ML estimates for materials that may not exist (not simulated directly):

ML-DFT-r2SCAN run on orthorhombic Ag4Ba3Si4 (Immm), (107) surface finished: work function φ = 3.17 eV
ML-DFT-r2SCAN run on rhombohedral Fe3Ge2 (R-3m), (01-18) surface finished: work function φ = 4.57 eV
ML-DFT-r2SCAN run on cubic GaIrPdTi (F-43m), (100) surface finished: work function φ = 4.28 eV
ML-DFT-r2SCAN run on cubic Nb13N16 (Pm-3n), (210) surface finished: work function φ = 3.79 eV
ML-r2SCAN+rVV10 run on hexagonal Pt3In4Mg3 (P-62c), (11-22) surface finished: work function φ = 4.07 eV
ML-r2SCAN+rVV10 run on Na5As4S9 (I4/mmm), (001) surface finished: work function φ = 5.00 eV
ML-DFT-r2SCAN run on orthorhombic TaMg2SrP4 (Pmn2_1), (010) surface finished: work function φ = 4.36 eV
ML-DFT-r2SCAN run on orthorhombic CuNiY (Cmcm), (010) surface finished: work function φ = 2.94 eV